CaBe6O7 [R3, No. 146] / ML-HSE06 / predicted bandgap energy: 7.10 eV
amorphous Sn32Al31Ag30Hf7 oxide / ML-r²SCAN+rVV10 (remark: a learned potential made the glass) / Young's modulus of elasticity: 109 GPa
Mg3Po2I2 [Pmn21, No. 31] / ML-r2SCAN / clamped-ion dielectric permittivity ε(∞): 4.71
amorphous Ge30As14Sb7B49 / ML-r²SCAN+rVV10 (remark: a learned potential made the glass) / Young's modulus of elasticity: 102 GPa
Ca16Nb7As7O48 [P3m1, No. 156], neutral V_O, O-rich growth conditions / ML-r2SCAN / defect formation energy: 1.35 eV
a-Si27.9Al11.4O36.4N24.3 / an ML model of a learned potential / mass density: 2.73 g/cc
Co3Zr on hafnium silicate / ML-r2SCAN (remark: a learned potential made the glass) / unrelaxed W_sep: 1.97 J/m^2
MnB (manganese monoboride) [Pnma, No. 62] / ML-r²SCAN, quasi-harmonic to first order / mean linear thermal expansion coefficient at 300 K from r2SCAN: 6.9 10⁻⁶/K